# Output of a DFT surrogate for known or invented materials (not simulated directly)

a BaSb2(001) slab [#15] was studied in ML-r²SCAN, where its work function equals 3.3 eV.
Within ML-r2SCAN+rVV10 with HSE06 band edges, F-43m GaSb(110) on P42/mnm TiO2(100) is found to have a valence band lineup (GaSb measured from TiO2) of 3.0 eV.
Within ML-r2SCAN+rVV10 with HSE06 band edges, a film of NiAl(110) on LiTaO3(10−10) is found to have an electron injection barrier of 1.1 eV.
melt-quenched amorphous Sb15Ge6Te79 was studied in ML-r2SCAN+rVV10 (remark: a learned potential made the glass), where its dens. equals 5.8 g/cc.
Within ML-HSE06, Ca2(Se2O5)(SeO3) [P-1] is found to have an ε∞ of 3.0.
Within ML-r²SCAN, AlRuB [#51] is found to have an unscreened plasma frequency of 3.6 eV.
Within ML-r²SCAN, CuMnVS4 [Imm2] is found to have a bulk elastic modulus of 86 GPa.
Within ML-r²SCAN, ScNiGa2 on Si(001) is found to have a γ_int of 0.7 J m⁻².
Within ML-r²SCAN, BiNbPu3B19 [#42] is found to have a bulk elastic modulus of 162 GPa.
Hf7Sn5Zn12N24 [#1] was studied in ML-r²SCAN, where its shear modulus of elasticity equals 66 GPa.
melt-quenched amorphous 76.3SnO2–15.6Ga2O3–8.1GeO2 (mol%) was studied in ML-r2SCAN+rVV10 (remark: a learned potential made the glass), where its elastic modulus (E) equals 127 GPa.
Within ML-r2SCAN+rVV10 with HSE06 band edges, Ba3GeO(010) covered by BP(110), fit 2 is found to have a valence band lineup (BP measured from Ba3GeO) of -1.0 eV.
a V2AlC(0001)/Cu2ZnSnS4(100) junction was studied in ML-r2SCAN+rVV10 (remark: this method failed a lab check), where its ideal work of separation equals 3.4 J m⁻².
Within ML-r²SCAN, Al2FeU [#63] is found to have an unscreened plasma frequency of 2.5 eV.
Within ML-r2SCAN+rVV10, a TaTe4(100)/rhombohedral Al2O3(01-12) junction, fit 2 (remark: this method failed a lab check) is found to have an ideal work of separation of 0.3 J m⁻².
URb2K2O5 [#87] was studied in ML-r²SCAN, where its static εr equals 10.